# Estimates from a network trained on simulations (not simulated directly)

We ran ML-r2SCAN with HSE06 band edges on a NbPd₃/AlGaAs₂ (001) stack (remark: this method failed a lab check) and found that its Schottky barrier to the conduction band is 0.92 eV. We ran ML-r2SCAN+U on Bi₂MgMnO₆ (I222) and found that its mh* is 2.72 m0. We ran ML-r²SCAN on the In₂N₇Ti₆ (213̄0) surface (P6₃/mmc) and found that its F adsorption energy (r2SCAN) is -2.41 eV. We ran ML-HSE on Li2TaTcO7 (C2/c) and found that its static dielectric constant is 15.7. When the (100) surface of Hf6ZrSnO16 (P-42m) is calculated with ML-r²SCAN, the valence band maximum below the vacuum level is 6.67 eV. We ran ML-r²SCAN on Ca₇Ga₆Ge₃Ir₅ (P6̄) and found that its predicted VBM–CBM gap is 0.00 eV. When the amorphous Si₀.₈Ti₀.₂O₂/Ga₂AsSb heterojunction is calculated with ML-r2SCAN with hybrid band edges (remark: a learned potential made the glass; this method failed a lab check), the conduction band offset (barrier for electrons) is 2.66 eV. We ran an ML model of a learned potential on a-Ga₀.₂₃Sb₀.₁₇Se₀.₆ and found that its density is 4.91 g/cc. When amorphous Sn68Cu15Si13Ga4 oxide is calculated with ML-r2SCAN+rVV10 (remark: a learned potential made the glass), the energy of formation ΔEf is -1.85 eV per atom. We ran ML-r²SCAN on a neutral Sr vacancy in Sr2Ag5Sn3 (Ibam) (Sr-rich) and found that its energy of formation is 3.28 eV. We ran ML-r2SCAN+rVV10 with HSE06 band edges on a RbI (100)/Zn₂V₂O₇ (110) stack and found that its valence band offset Ev(RbI) − Ev(Zn₂V₂O₇) is 1.65 eV. We ran ML-r2SCAN+rVV10 on a-Nb₀.₄₈La₀.₃₈Si₀.₁₄O₂.₀₅ (remark: a learned potential made the glass) and found that its density is 5.07 g/cc.